Surrogate-model predictions

ML-estimated r2SCAN+rVV10 run on film of Pnma YScO₃ (100) on F-43m ZnS (100) finished: work per unit area to separate the interface into two free surfaces = 0.95 J/m^2
ML-estimated r2SCAN+rVV10 run on Fm-3m Co2FeAl(111) on Fm-3m LiF(100) (remark: this method failed a lab check: work of separation) finished: work per unit area to separate the interface into two free surfaces = 0.33 J/m^2
ML-estimated r2SCAN+rVV10 run on film of I4₁/a CaWO₄ (001) on I-42m Cu₂WS₄ (001) finished: work per unit area to separate the interface into two free surfaces = 0.39 J/m^2
ML-estimated r2SCAN+rVV10 run on P63/mmc PtSn(10-11) on Pm-3m ZrIr3(100) finished: work per unit area to separate the interface into two free surfaces = 3.61 J/m^2